# Surrogate-model predictions for known or invented materials

tetragonal vanadium molybdenum carbide VMoC in P4/nmm, No. 129 by ML-r2SCAN => formation energy -0.36 eV per atom